Output of a DFT surrogate (not calculations):

[ML-r²SCAN+rVV10] interface between Cu(001) and PdSi(111) (remark: this method failed a lab check): separation work = 2.9 J m-2
[ML-r2SCAN] ScMn2Nb8PC2 (Cmcm): formation energy per atom = -0.4 eV atom⁻¹